Machine-learning estimates, not calculations

compound, symmetry, system, functional, remark, result
theta-Al₂O₃, -, substitutional boron impurity at the aluminum site next to a substitutional chlorine impurity at the oxygen site, ML-estimated HSE06, shallow levels aren't counted, transition level below conduction band (+1/-1) 0.48 eV
wurtzite AlN, -, substitutional hafnium impurity at the aluminum site next to a substitutional tungsten impurity at the aluminum site, ML-predicted HSE06, shallow levels aren't counted, transition level below conduction band (+4/+3) 4.66 eV
rutile SnO₂, -, interstitial carbon next to interstitial copper, ML-estimated HSE06, shallow levels aren't counted, transition level below conduction band (+6/+5) 2.55 eV
antiferrodistortive SrTiO₃, -, substitutional molybdenum impurity at the titanium site next to a substitutional sodium impurity at the strontium site, ML-predicted HSE06, shallow levels aren't counted, transition level below conduction band (0/-1) 0.22 eV
zinc blende GaAs, -, substitutional tungsten impurity at the gallium site next to interstitial iron, ML-HSE06, shallow levels aren't counted, transition level below conduction band (0/-1) 0.09 eV
wurtzite ZnO, -, substitutional gallium impurity at the zinc site next to a substitutional tantalum impurity at the zinc site, estimated HSE06, shallow levels aren't counted, transition level below conduction band (+4/+3) 1.14 eV
β-Si₃N₄, "P6₃/m, hexagonal", substitutional tin impurity at the silicon site next to a substitutional titanium impurity at the silicon site, ML-estimated HSE06, shallow levels aren't counted, transition level below conduction band (0/-1) 2.21 eV
ferroelectric orthorhombic HfO₂, -, substitutional nitrogen impurity at the oxygen site next to a substitutional scandium impurity at the hafnium site, estimated HSE06, shallow levels aren't counted, transition level below conduction band (+1/0) 4.02 eV
c-Si, -, interstitial fluorine next to interstitial iron, ML-predicted HSE06, shallow levels aren't counted, transition level below conduction band (+1/0) 0.81 eV
hafnon (HfSiO₄), -, substitutional aluminum impurity at the hafnium site next to a substitutional chlorine impurity at the oxygen site, surrogate HSE06, shallow levels aren't counted, transition level below conduction band (+3/+2) 7.19 eV
cubic Y2O3, Ia-3, Si on Y's site next to Zn on Y's site, estimated HSE06, shallow levels aren't counted, transition level below conduction band (0/-2) 0.82 eV
baddeleyite (ZrO₂), -, interstitial cobalt next to a native zirconium interstitial, ML-predicted HSE06, shallow levels aren't counted, transition level below conduction band (0/-1) 0.52 eV
InGaZnO₄, "P2/m, monoclinic", "gallium divacancy, an ordered alloy", ML-estimated HSE06, shallow levels aren't counted, transition level below conduction band (-3/-5) 0.32 eV
periclase (MgO), -, substitutional scandium impurity at the magnesium site next to interstitial beryllium, estimated HSE06, shallow levels aren't counted, transition level below conduction band (+1/0) 0.5 eV
quartz-type GeO₂, -, substitutional zirconium impurity at the germanium site next to interstitial nitrogen, ML-predicted HSE06, shallow levels aren't counted, transition level below conduction band (0/-1) 2.13 eV
zinc-blende InP, F-43m, C on P's site next to Lu on In's site, estimated HSE06, shallow levels aren't counted, transition level below conduction band (0/-1) 1.27 eV